RbCs₂Sn₂Br₇ (Imm2, orthorhombic) was studied in ML-r2SCAN+rVV10, where its distance to the next conduction band equals 0.0 eV. Ba₃I₅Cl (C2/c, monoclinic) was studied in ML-r2SCAN+rVV10, where its distance to the next conduction band equals 0.1 eV. Within ML-r2SCAN+rVV10, Zn₂CdSe₃ (Cm, monoclinic) is found to have a distance to the next conduction band of 1.5 eV. Within ML-r2SCAN, Rb3K2IO6 (C2/m) is found to have a distance to the next conduction band of 3.0 eV. CsTlP₂S₆ (Imm2, orthorhombic) was studied in ML-r2SCAN+rVV10, where its distance to the next conduction band equals 0.3 eV. Within ML-r2SCAN+rVV10, C₁₈Na₁₄N₂O₄ (P1̄, triclinic) is found to have a distance to the next conduction band of 0.1 eV. Within ML-r2SCAN+rVV10, Cs₂K₃TlCl₆ (C2/m, monoclinic) is found to have a distance to the next conduction band of 0.6 eV. Sr₃MnTc₂N₆ (Cc, monoclinic) was studied in ML-r2SCAN, where its distance to the next conduction band equals 0.1 eV. NaFe(OH)₄ (P2₁/c, monoclinic) was studied in ML-r2SCAN+rVV10, where its distance to the next conduction band equals 0.0 eV. Within ML-r2SCAN, PbHfO₄ (P42₁2, tetragonal) is found to have a distance to the next conduction band of 0.9 eV. RbNaCa₂As₂ (P4mm, tetragonal) was studied in ML-r2SCAN+rVV10, where its distance to the next conduction band equals 0.8 eV. La₄Sb₂Te₂Se (C2/m, monoclinic) was studied in ML-r2SCAN+rVV10, where its distance to the next conduction band equals 0.9 eV. CdRe2O8 (P-3) was studied in ML-r2SCAN+rVV10, where its distance to the next conduction band equals 0.0 eV. CsSbBr₂Cl₂ (C2/c, monoclinic) was studied in ML-r2SCAN+rVV10, where its distance to the next conduction band equals 0.1 eV. Within ML-r2SCAN, Ba₄SnN₄ (P1̄, triclinic) is found to have a distance to the next conduction band of 0.4 eV. C₁₃H₁₀Os₂O₆S (P1̄, triclinic) was studied in ML-r2SCAN+rVV10, where its distance to the next conduction band equals 0.0 eV. BaZnSnF6 (P3) was studied in ML-r2SCAN, where its distance to the next conduction band equals 1.3 eV. Within ML-r2SCAN+rVV10, C₁₇H₁₃GaO₄Zr (P2₁, monoclinic) is found to have a distance to the next conduction band of 0.0 eV. Within ML-r2SCAN, Ca(HSO₄)₂ (P2₁/c, monoclinic) is found to have a distance to the next conduction band of 0.9 eV. Within ML-r2SCAN+rVV10, C₂₄H₁₈Cu₂Cl₂N₄O₃ (C2, monoclinic) is found to have a distance to the next conduction band of 0.0 eV. CaPd₂F₆ (C2/c, monoclinic) was studied in ML-r2SCAN, where its distance to the next conduction band equals 0.1 eV. BaGe₂S₃ (Immm, orthorhombic) was studied in ML-r2SCAN+rVV10, where its distance to the next conduction band equals 0.6 eV. Cs₆H₅F (C2/m, monoclinic) was studied in ML-r2SCAN+rVV10, where its distance to the next conduction band equals 0.3 eV. CsNa₂PSe₄ (P4̄2₁c, tetragonal) was studied in ML-r2SCAN+rVV10, where its distance to the next conduction band equals 1.3 eV.